Surrogate-model predictions

Q: What does estimated r2SCAN+rVV10 give for P3121 BiPO4(0001) on R-3m RbLuSe2(0001)?
A: The work of separation is 0.57 J/m².

Q: What does estimated r2SCAN+rVV10 give for a cubic LaPt$_2$(111)/hexagonal zinc(0001) stack?
A: The work of separation is 2.24 J/m².

Task: estimate the estimated r2SCAN+rVV10 result for an orthorhombic aluminum tantalate (010)/hexagonal beryllium oxide (11$\bar{2}$0) stack.
Answer: work of separation 2.16 J/m²

Task: estimate the estimated r2SCAN+rVV10 result for a hexagonal copper(II) sulfide (0001)/tetragonal niobium arsenide (101) stack.
Answer: work of separation 2.56 J/m²

Task: estimate the estimated r2SCAN+rVV10 result for P6/mmm YSi2(10-11) on Immm RbO(011) (remark: this method failed a lab check: work of separation).
Answer: work of separation 0.39 J/m²

Task: estimate the estimated r2SCAN+rVV10 result for Pm-3m SrHg(110) on Fm-3m Pt(111).
Answer: work of separation 3.11 J/m²

Task: estimate the estimated r2SCAN+rVV10 result for Pm-3m MgAu(111) on R-3m NaTlO2(10-14) (remark: this method failed a lab check: work of separation).
Answer: work of separation 1.5 J/m²

Task: estimate the estimated r2SCAN+rVV10 result for a cubic iridium(111)/trigonal silica(10$\bar{1}$1) stack (remark: this method failed a lab check: work of separation).
Answer: work of separation 2.34 J/m²

Q: What does estimated r2SCAN+rVV10 give for a rock-salt lithium iodide (100)/trigonal tellurium(10$\bar{1}$0) stack?
A: The work of separation is 0.21 J/m².

Q: What does estimated r2SCAN+rVV10 give for a tetragonal zirconium silicon selenide (001)/trigonal SrZn$_2$P$_2$(0001) stack (remark: this method failed a lab check: work of separation)?
A: The work of separation is 0.5 J/m².

Task: estimate the estimated r2SCAN+rVV10 result for an orthorhombic ruthenium diboride (110)/fcc aluminum(110) stack.
Answer: work of separation 2.79 J/m²

Q: What does estimated r2SCAN+rVV10 give for a tetragonal molybdenum disilicide (110)/rhombohedral RbTmS$_2$(0001) stack (remark: this method failed a lab check: work of separation)?
A: The work of separation is 0.31 J/m².

Q: What does estimated r2SCAN+rVV10 give for a cubic neodymium monoselenide (100)/c-BN(110) stack (remark: this method failed a lab check: work of separation)?
A: The work of separation is 1.05 J/m².

Task: estimate the estimated r2SCAN+rVV10 result for a MAX-phase Ti$_2$GaN(0001)/orthorhombic Zr$_3$AlN(001) stack.
Answer: work of separation 3.74 J/m²

Task: estimate the estimated r2SCAN+rVV10 result for a hexagonal Ru$_2$B$_3$(10$\bar{1}$2)/rhombohedral calcium cyanamide (01$\bar{1}$2) stack (remark: this method failed a lab check: work of separation).
Answer: work of separation 1.04 J/m²

Q: What does estimated r2SCAN+rVV10 give for an orthorhombic scandium monogermanide (111)/tetragonal magnesium fluoride (110) stack (remark: this method failed a lab check: work of separation)?
A: The work of separation is 0.59 J/m².

Task: estimate the estimated r2SCAN+rVV10 result for a bcc molybdenum(111)/hexagonal copper(II) sulfide (0001) stack.
Answer: work of separation 3.31 J/m²

Task: estimate the estimated r2SCAN+rVV10 result for nickel(001) bonded to lithium phosphate (110) (remark: this method failed a lab check: a work of adhesion's change between two substrates).
Answer: work of separation 0.72 J/m²

Q: What does estimated r2SCAN+rVV10 give for I4/mmm La2O2Te(103) on R-3m KLaS2(10-14)?
A: The work of separation is 0.95 J/m².

Q: What does estimated r2SCAN+rVV10 give for a CsCl-type NdHg(111)/cubic Co$_2$MnSi(111) stack?
A: The work of separation is 3.29 J/m².

Q: What does estimated r2SCAN+rVV10 give for a L12 HfIr$_3$(111)/hexagonal tungsten disulfide (0001) stack (remark: this method failed a lab check: work of separation)?
A: The work of separation is 1.64 J/m².

Task: estimate the estimated r2SCAN+rVV10 result for Pnma NiGe(011) on Fm-3m Au(111).
Answer: work of separation 2.05 J/m²

Q: What does estimated r2SCAN+rVV10 give for a hexagonal Ti$_2$AlC(0001)/fergusonite gadolinium niobate (110) stack (remark: this method failed a lab check: work of separation)?
A: The work of separation is 2.29 J/m².

Q: What does estimated r2SCAN+rVV10 give for a CsCl-type HoHg(110)/orthorhombic Pd$_7$Se$_4$(010) stack?
A: The work of separation is 3.22 J/m².